Estimated by a model fitted to DFT

With ML-predicted r2SCAN+rVV10, we obtain for Pm-3m LiTl(100) on Pm-3m KMgH3(100) (remark: this method failed a lab check: work of separation) a work of interfacial separation of 0.4 J m-2.
Calculations on NbIr (100) [P4/mmm] covered by LaB6 (111) [Pm-3m] with ML-predicted r2SCAN+rVV10 yield a work of interfacial separation of 3.15 J m-2.